compound; space group; case; functional; remark; result
trigonal FeZrSbO6; P312; absolute temperature 300 K; ML-r²SCAN+U+rVV10; -; isotope-pure lattice thermal conductivity (LTC) 11.3 W/m-K
InxGa1−xP (x = 0.0625)/AlxGa1−xAs (x = 0.75) heterojunction (substrate: Ge(001)); -; -; ML-HSE06 + spin-orbit coupling; this method failed a lab check; hole barrier from In0.0625Ga0.9375P into Al0.75Ga0.25As 0.14 eV
tetragonal Au2GaBS4; I-4; -; ML-r²SCAN+rVV10; -; m_h 0.90 m0
BaTe(100) (Fm-3m) deposited on PbS(100) (Fm-3m); -; -; ML-r²SCAN+rVV10 with HSE06 band edges; -; hole barrier from BaTe into PbS -0.51 eV
LaCoIrAs2; I-4m2; -; ML-r²SCAN, quasi-harmonic to first order; -; average linear CTE at 300 K (r2SCAN) 10.7 ppm/°C
Ra3Re2O9; R-3m; -; ML-r²SCAN; -; bulk modulus 90 GPa
monoclinic Ba5SrTe6; C2/m; -; ML-r²SCAN+rVV10; -; m_h 0.69 m0
tetragonal Tm4TiV3P6N2; P4/nmm; -; ML-r²SCAN; -; bulk modulus 127 GPa
SrPd5As2; Immm; -; ML-r²SCAN; -; bulk modulus 114 GPa
monoclinic Lu4AsPSe2; P2/m; -; ML-r²SCAN; -; ω_p 4.66 eV
rhombohedral YGa(BS3)2; R-3; -; ML-HSE; -; predicted band gap 2.47 eV
MgS/InxGa1−xAs (x = 0.75) heterojunction (substrate: GaSb(001)); -; -; ML-HSE06 + spin-orbit coupling; this method failed a lab check; hole barrier from MgS into In0.75Ga0.25As -1.98 eV